Bi₂Se₃O₁₀(100)/SiO₂(001) [I4̄2d] interface; ML-r2SCAN+rVV10 with HSE06 band edges; Ev(film) - Ev(substrate) 1.18 eV